At the ML-r2SCAN meta-GGA level, amorphous Zn49Sn28Ge23 oxide (remark: a learned potential made the glass) shows a static dielectric constant of 13. At the ML-r2SCAN meta-GGA level, Al₀.₃₇Y₀.₃₇B₀.₂₆O₁.₂₁N₀.₂ glass (remark: a learned potential made the glass) shows a static dielectric constant of 12. At the ML-r2SCAN meta-GGA level, S₄₂Te₄₂Ge₁₆ glass (remark: a learned potential made the glass) shows a static dielectric constant of 15. At the ML-r2SCAN meta-GGA level, amorphous Ga75Nb17Na8 oxide (remark: a learned potential made the glass) shows a static dielectric constant of 12. At the ML-r2SCAN meta-GGA level, In₂O₃-Ga₂O₃-ZnO glass (29.1 mol% Ga₂O₃ and 18.2 mol% ZnO, balance In₂O₃) (remark: a learned potential made the glass) shows a static dielectric constant of 15. At the ML-r2SCAN meta-GGA level, Si₀.₄₈C₀.₄₆H₀.₀₆ glass (2.841 g/cc) (remark: a learned potential made the glass) shows a static dielectric constant of 12. According to ML-r2SCAN meta-GGA, amorphous In55Al28Sb17 oxide (remark: a learned potential made the glass) has a static dielectric constant of 14. According to ML-r2SCAN meta-GGA, amorphous In67Si21Sn12 oxide (remark: a learned potential made the glass) has a static dielectric constant of 13. At the ML-r2SCAN meta-GGA level, amorphous Ge22In21S57 (remark: a learned potential made the glass) shows a static dielectric constant of 17. At the ML-r2SCAN meta-GGA level, Te₄₆Ge₂₉S₂₅ glass (remark: a learned potential made the glass) shows a static dielectric constant of 17. According to ML-r2SCAN meta-GGA, In₂O₃-SiO₂-Ga₂O₃ glass (molar ratio 35.6:48.5:15.9) (remark: a learned potential made the glass) has a static dielectric constant of 11. According to ML-r2SCAN meta-GGA, amorphous Sb59Mg24Zr17 oxide (remark: a learned potential made the glass) has a static dielectric constant of 15. According to ML-r2SCAN meta-GGA, S₄₆Ge₃₄Te₂₀ glass (remark: a learned potential made the glass) has a static dielectric constant of 11. At the ML-r2SCAN meta-GGA level, SiO₂-Sc₂O₃ glass (molar ratio 73.4:26.6) (remark: a learned potential made the glass) shows a static dielectric constant of 8. According to ML-r2SCAN meta-GGA, TeO₂-WO₃-Al₂O₃ glass (molar ratio 84.1:13.3:2.6) (remark: a learned potential made the glass) has a static dielectric constant of 23. According to ML-r2SCAN meta-GGA, amorphous La47Hf34Ta19 oxide (remark: a learned potential made the glass) has a static dielectric constant of 22. At the ML-r2SCAN meta-GGA level, Se₅₆Te₂₀Ge₁₇Sb₇ glass (remark: a learned potential made the glass) shows a static dielectric constant of 14. According to ML-r2SCAN meta-GGA, amorphous Zn70Ga17Mg10W3 oxide (remark: a learned potential made the glass) has a static dielectric constant of 12. According to ML-r2SCAN meta-GGA, amorphous Ti79Y21 oxynitride with 41% N (remark: a learned potential made the glass) has a static dielectric constant of 32. At the ML-r2SCAN meta-GGA level, amorphous P39Te49S12 (remark: a learned potential made the glass) shows a static dielectric constant of 23. According to ML-r2SCAN meta-GGA, Se₇₃Te₁₈Y₉ glass (remark: a learned potential made the glass) has a static dielectric constant of 16. At the ML-r2SCAN meta-GGA level, Hf₅₅S₃₅Te₁₀ glass (remark: a learned potential made the glass) shows a static dielectric constant of 19. According to ML-r2SCAN meta-GGA, S₄₆Ge₂₇Te₁₈Sb₉ glass (remark: a learned potential made the glass) has a static dielectric constant of 12. At the ML-r2SCAN meta-GGA level, S₅₀Ge₂₀Se₁₇P₁₃ glass (remark: a learned potential made the glass) shows a static dielectric constant of 6.6.